These calculated values have been blurred a little, so none is exact

| Crystal | Symmetry | System | Method | Remark | Result |
|---|---|---|---|---|---|
| HfO2 | P21/c | F migration by the vacancy mechanism, monoclinic, on O's site, paired with a vacancy of O, charge +3 | approximate DFT-r2SCAN | The guest and the vacancy have formal charges of one sign, so they may repel, and be kept together only by the definition | migration barrier (within the (1 0 0) plane) 1.2 eV |
| rhombohedral yttrium oxyfluoride | No. 166 | diffusion of Y-site Sc via Y vacancies, rhombohedral, -3 charge state | approximate DFT-r2SCAN | - | migration barrier (within the (0 0 1) plane) 2.64 eV |
| trigonal germanium oxide | No. 152 | Na diffusing interstitially, α-quartz, +1 charge state | approximate DFT-HSE06 | 1 of the search's elastic bands or relaxations gave no result, which could hide a lower path | migration barrier (along [0 0 1]) 0.28 eV |